Estimates, from a fitted model

Columns: ML-estimated energy gap [eV]; ML-estimated formation enthalpy per atom [eV/atom]
Sr₃Bi₁.₀₆P₀.₃₈₈N₀.₅₈₂O₀.₀₅, 0.9, -1.07
Rb2 Se2 Zn1, 3.4, -1.23
B1 Co3 P1 S7, 1.7, -0.53
GaIn₀.₂Al₀.₈Sb₂ (space group P-4m2), 1.0, -0.23
As1.9P0.1Se3 (space group P21/c), 1.9, -0.15
SnS6Se2, 2.0, -0.14
Cu₃NbS₁.₇Se₂.₃, 2.2, -0.64
H1 Nb1 O7 S2, 3.7, -1.67
Ba0.85Ca0.15HgGeSe4, 2.4, -0.92
Bi2 Sc1 Se6, 0.61, -0.70
Ba1 Be2 Sb2, 0.54, -0.49
Al0.93Mn0.07N, 5.0, -1.60
Cu2 Hf1 S3, 1.5, -1.05
Cl1 Cu2 N1, 2.0, 0.01
Ba1 Ge1 O5 Ti1, 3.4, -2.88
Al2 Be1 Cl2 Se3 (space group P31m), 4.0, -1.31
Ca₀.₁₅Ba₂.₈₅Tb₂P₄O₁₆ (space group Pbcn), 6.8, -3.31
Rb₀.₉₆K₀.₀₄MnF₃, 7.4, -3.04
Rb₂Hf₀.₂₅Zr₀.₇₅Cl₄Br₂ (space group Fm-3m), 3.8, -2.14
Cu1 Hf1 In1 Se4, 1.0, -0.93
CsGdCd₀.₁Zn₀.₉S₃ (space group Cmcm), 3.6, -1.77
Zr₀.₉₅Ir₀.₀₅O₂, 3.9, -3.68
Cs2 La2 S9 Sb2, 2.4, -1.30
CdIn₂Te₀.₈Se₃.₂, 1.5, -0.62